Rh2Ge on H-terminated diamond(001) | ML-r²SCAN | specific interfacial energy 1.60 J m⁻²
Si0.96875Ge0.03125/Al0.75Ga0.25As0.6875Sb0.3125 on AlSb(001) | ML-HSE06 + spin-orbit coupling (remark: this method failed a lab check) | valence band offset ΔE_v (positive if lower in the second layer) 0.20 eV